Surrogate-model predictions

1. CrB-type tantalum monoboride (001)/orthorhombic palladium monosilicide (101): ML-r2SCAN+rVV10 work of separation W<sub>sep</sub> 3.99 J/m2
2. thallium(0001) on top of Si-terminated lanthanum oxyorthosilicate (010) (X1 oxyorthosilicate structure): ML-r2SCAN+rVV10 (remark: this method failed a lab check: a work of adhesion's change between two substrates) work of separation W<sub>sep</sub> 0.45 J/m2
3. P-3m1 Ta2C(10-10) on P213 CoSi(100): ML-r2SCAN+rVV10 work of separation W<sub>sep</sub> 4.91 J/m2
4. tetragonal palladium sulfide (101)/cubic TbNiSb(110): ML-r2SCAN+rVV10 work of separation W<sub>sep</sub> 2.34 J/m2